Estimated by a model fitted to DFT

[ML-estimated HSE] AlN, germanium on the aluminum site complexed with tellurium on the nitrogen site (GeAl–TeN) (remark: shallow levels aren't counted): (-2/-1) level relative to the valence band maximum = 5.52 eV